Crystal & Space group & System & Functional & Electron affinity [eV] \\
\hline
U3O8(OH)2 & P-1 & (011) surface, from the bulk band edges & ML-r2SCAN & 5.5 \\
ordered Ga$_{0.875}$Al$_{0.125}$P(100) & F$\bar{4}$3m & from the bulk band edges & ML-r2SCAN & 3.4 \\
CrVAl2O6 & R3 & (11-20) surface, from the bulk band edges & ML-r²SCAN+U & 4.2 \\
HfO$_2$(0001) & P6$_3$/mmc & from the bulk band edges & ML-HSE06 & 3.2 \\
C$_{12}$H$_9$BrCl$_3$NO(10$\bar{1}$) & P$\bar{1}$ & from the bulk band edges & ML-HSE06 & 2.2 \\
CdSeO$_4$(120) & P2$_1$/m & from the bulk band edges & ML-HSE06 & 5.2 \\
Ra2Cd(AsO3)2 & C2/m & (11-2) surface, from the bulk band edges & ML-r2SCAN & 1.9 \\
Ga$_2$ZnSiAs$_4$(102) & I$\bar{4}$2m & from the bulk band edges & ML-HSE06 & 3.7 \\
NiAlO2F & P21/m & (10-1) surface, from the bulk band edges & ML-HSE06 & 2.0 \\
Al$_2$Ag$_2$Se$_3$S(110) & C2 & from the bulk band edges & ML-HSE06 & 3.9 \\
GaSc$_2$F$_9$(10$\bar{1}$0) & P$\bar{3}$m1 & from the bulk band edges & ML-HSE06 & 3.9 \\
Ge$_3$TeS$_2$(10$\bar{2}$) & P2$_1$/m & from the bulk band edges & ML-HSE06 & 4.0 \\
TlH$_3$(031) & Pnma & from the bulk band edges & ML-r2SCAN & 3.0 \\
Hg$_2$ZnBaS$_4$(100) & Pna2$_1$ & from the bulk band edges & ML-HSE06 & 3.9 \\
WPaYCeO$_9$(010) & Ima2 & from the bulk band edges & ML-HSE06 & 4.8 \\